# Machine-learning estimates for known or invented materials

Task: estimate the ML-r²SCAN result for Y2Mn3FeSi4 in No. 1.
Answer: resistivity times mean free path along best axis 32.2 ×10⁻¹⁶ Ω m²

Q: What does ML-r²SCAN give for Ba3Zn2Si2 in No. 12?
A: The resistivity times mean free path along best axis is 24.1 ×10⁻¹⁶ Ω m².